Y5Si3 on CdZnTe2(110) by ML-r²SCAN with HSE06 band edges (remark: this method failed a lab check) => hole barrier 1.2 eV
ZrAg/β-Ga2O3(100) stack by ML-r²SCAN with HSE06 band edges (remark: this method failed a lab check) => hole barrier 4.1 eV
CrB/AlN(0001) stack by ML-r²SCAN with HSE06 band edges (remark: this method failed a lab check) => hole barrier 2.9 eV
PdAs2 on AlN(000-1) by ML-r²SCAN with HSE06 band edges (remark: this method failed a lab check) => hole barrier 2.3 eV
Mo2B/ZnS(001) stack by ML-r²SCAN with HSE06 band edges (remark: this method failed a lab check) => hole barrier 2.2 eV
RhSi/F-terminated diamond(001) stack by ML-r²SCAN with HSE06 band edges (remark: this method failed a lab check) => hole barrier 3.9 eV
ScSi/c-BN(001) stack by ML-r²SCAN with HSE06 band edges (remark: this method failed a lab check) => hole barrier 2.5 eV
Ti3Rh5 on GaN(000-1) by ML-r²SCAN with HSE06 band edges (remark: this method failed a lab check) => hole barrier 2.2 eV
NbAl3/InGaAs2(110) stack by ML-r²SCAN with HSE06 band edges (remark: this method failed a lab check) => hole barrier 0.7 eV
NiAl/Si(001) stack, with interfacial S by ML-r²SCAN with HSE06 band edges (remark: this method failed a lab check) => hole barrier 0.7 eV
Pd3Sn/diamond(110) stack by ML-r²SCAN with HSE06 band edges (remark: this method failed a lab check) => hole barrier 1.3 eV
Ta on 6H-SiC(000-1) by ML-r²SCAN with HSE06 band edges (remark: this method failed a lab check) => hole barrier 2.3 eV
NbSn2/c-BN(001) stack by ML-r²SCAN with HSE06 band edges (remark: this method failed a lab check) => hole barrier 2.7 eV
Ni on 3C-SiC(001) by ML-r²SCAN with HSE06 band edges (remark: this method failed a lab check) => hole barrier 1.5 eV
Pd2B/c-BN(110) stack by ML-r²SCAN with HSE06 band edges (remark: this method failed a lab check) => hole barrier 3.3 eV
C49-TiSi2/AlN(10-10) stack by ML-r²SCAN with HSE06 band edges (remark: this method failed a lab check) => hole barrier 3.3 eV
Sn on c-BN(001) by ML-r²SCAN with HSE06 band edges (remark: this method failed a lab check) => hole barrier 2.7 eV
TaCr2/SiGe(110) stack by ML-r²SCAN with HSE06 band edges (remark: this method failed a lab check) => hole barrier 0.4 eV
PdCu/4H-SiC(0001) stack by ML-r²SCAN with HSE06 band edges (remark: this method failed a lab check) => hole barrier 1.5 eV
ScPd2Ga on β-Ga2O3(100) by ML-r²SCAN with HSE06 band edges (remark: this method failed a lab check) => hole barrier 4.1 eV
NiSb2 on Si(001), with segregated B by ML-r²SCAN with HSE06 band edges (remark: this method failed a lab check) => hole barrier 0.4 eV
ScH2/AlGaN2(0001) stack by ML-r²SCAN with HSE06 band edges (remark: this method failed a lab check) => hole barrier 3.1 eV
HfOs/ZnO(0001) stack by ML-r²SCAN with HSE06 band edges (remark: this method failed a lab check) => hole barrier 3.2 eV
MnSi/diamond(001) stack by ML-r²SCAN with HSE06 band edges (remark: this method failed a lab check) => hole barrier 1.1 eV